Values estimated by a neural network (not calculations).

Formula & Space group & Case & Functional & Remark & Result \\
\hline
monolayer MoTe2 on Pb(111) & - & - & ML-r²SCAN+rVV10 & - & W$_{ad}$ (unrelaxed) 0.43 J m⁻² \\
HfAl$_3$/Si (111) stack & - & - & ML-r²SCAN with HSE06 band edges & this method failed a lab check & Φ$_{Bn}$ 0.43 eV \\
CsO$_2$RbZn & I$\bar{4}$ & - & ML-r²SCAN+rVV10 & - & bulk elastic modulus 38.8 GPa \\
Ti-Ta-O glass (cation ratio Ti:Ta = 88:12) & - & - & ML-r²SCAN+rVV10 & a learned potential made the glass & E-modulus 119 GPa \\
Ti$_3$Sb/AlGaN$_2$ (0001) stack & - & - & ML-DFT-r2SCAN & - & interfacial energy γ -1.06 J m⁻² \\
GaHMgO$_4$Sr$_2$ & I4/mcm & neutral Ga monovacancy, Ga-rich limit & ML-DFT-r2SCAN & - & formation enthalpy 6.58 eV \\
YIn/GaSb (001) stack & - & - & ML-DFT-r2SCAN & - & interfacial energy γ -0.60 J m⁻² \\
Fm-3m Li2Te(110) on P4/nmm PrOCl(001) & - & - & ML-r²SCAN+rVV10 with HSE06 band edges & 4f levels left out & valence band lineup (Li$_2$Te measured from PrOCl) 2.72 eV \\
a-SiO$_2$/a-HfO$_2$ interface with Lu–Nb oxide interlayer (cation ratio 50:50, total cation dose 3.6×10¹⁴ cm⁻²) & - & - & ML-DFT-r2SCAN & a learned potential made the glass; this method failed a lab check; the HfO2 is largely crystalline & ΔV$_{th}$ -0.066 V \\
zinc zirconate & R3m & - & ML-DFT-r2SCAN & - & bulk elastic modulus 176 GPa \\
Zr3NiPt2Zn3 & P-62m & - & ML-DFT-r2SCAN & - & modulus of elasticity in shear 47.9 GPa \\
hafnium tungsten zirconium oxide glass (Hf$_{0.6}$W$_{0.2}$Zr$_{0.2}$O$_{2.2}$) & - & - & ML-r²SCAN with HSE06's shift & a learned potential made the glass; this method failed a lab check & predicted Tauc gap energy E$_T$ 4.20 eV \\